1. Y₄Al₉B₃O₂₄ [Cccm, No. 66], (0 1 0)-oriented surface, from the bulk band edges: ML-HSE06 ionisation energy 8.41 eV
2. K₂Li₁₄Ge₃O₁₄ [Immm, No. 71], K vacancy, in the growth limit that most favours this defect: ML-r²SCAN with HSE06 band edges (remark: further charges may be stable) defect formation energy E^f for a mid-gap Fermi level -0.16 eV
3. Ti₂Te [Pmm2, No. 25]: ML-r2SCAN compression modulus 107 GPa
4. SrLu₂O₄ [Fd-3m, No. 227], Sr vacancy: an ML model of the study of a defect (r²SCAN, against HSE06's band edges, with one trapped carrier's self-interaction removed) (remark: further charges may be stable) defect formation energy at mid-gap under the most favorable growth conditions 1.85 eV
5. ScNbO₄ [C2/c, No. 15]: ML-HSEsol electronic part of the relative permittivity (εel) 4.74
6. junction between In₀.₁₈₇₅Al₀.₁₈₇₅Ga₀.₆₂₅As and ZnSe₁₋ₓTeₓ (x = 0.1875) grown on InP(001): ML-HSE06 + SOC (remark: this method failed a lab check) band offset VBM(In₀.₁₈₇₅Al₀.₁₈₇₅Ga₀.₆₂₅As) − VBM(ZnSe₀.₈₁₂₅Te₀.₁₈₇₅) 0.53 eV
7. ORh2Cu5 [Immm]: ML-r2SCAN plasma frequency ωp 4.13 eV
8. non-crystalline ZnO-Ga$_{2}$O$_{3}$-In$_{2}$O$_{3}$ (22.1 mol% Ga$_{2}$O$_{3}$ and 20.7 mol% In$_{2}$O$_{3}$, balance ZnO): ML-r²SCAN+rVV10 (remark: a learned potential made the glass) density 5.89 g/cc